- LaSc0.75Y0.25O3/LaScO3 on KNbO3(001): an ML model of a dielectric-dependent hybrid + SOC (remark: this method failed a lab check) E_c(LaScO3) - E_c(LaSc0.75Y0.25O3) -0.15 eV
- TaB(001) (Cmcm)/NdAlO3(11-20) (R-3c) interface, coincidence cell 3: ML-r2SCAN+rVV10 with HSE06 band edges (remark: this method failed a lab check; 4f levels left out) electron barrier height 1.51 eV
- Cd(0001)–Ti-terminated 312 MAX-type Ti3AlC2(0001) interface: ML-r2SCAN+rVV10 (remark: this method failed a lab check) work of separation 2.92 J/m²
- Li3PO4 (space group Pmn21), O vacancy: ML-r2SCAN with HSE06 band edges (remark: further charges may be stable) donor level (+/0) above E_v 2.75 eV
- VS2 contact to MoSSe monolayer (Se side down): ML-r2SCAN+rVV10 unrelaxed work of adhesion 0.35 J/m²
- CrV on amorphous Al2O3: ML-DFT (r2SCAN) (remark: a learned potential made the glass) unrelaxed W_sep 2.81 J/m²
- melt-quenched amorphous In0.52La0.48O1.5: ML-r2SCAN+rVV10 (remark: a learned potential made the glass) volumetric mass density 6.49 g/cc
- GaMo2Si3 (space group P4mm): ML-DFT (r2SCAN) ΔH_f -0.34 eV/atom